Estimated by a model fitted to DFT

Q: What does ML-HSE06 give for a complex of a single Mo atom replacing Ga and substitutional Si on the Ga site at nearest-neighbour separation in β-Ga2O3 (remark: shallow levels aren't counted)?
A: The +3/+2 level relative to the VBM is 1.78 eV.

Q: What does ML-estimated HSE06 give for As on C's site next to interstitial Li in 4H-SiC (remark: shallow levels aren't counted)?
A: The ε(+2/0) referenced to the valence band edge is 2.51 eV.

Task: estimate the surrogate HSE06 result for a C atom occupying a N site beside an As atom occupying a N site in wurtzite AlN (space group P63mc) (remark: shallow levels aren't counted).
Answer: ε(+3/+2) − E_V 0.58 eV

Task: estimate the ML-predicted HSE06 result for the nearest-neighbour configuration of a single P atom replacing Si and one Sc atom in place of a host Si atom in quartz (SiO2) (space group P3221) (remark: shallow levels aren't counted).
Answer: location of ε(+1/0) above the valence band edge 0.57 eV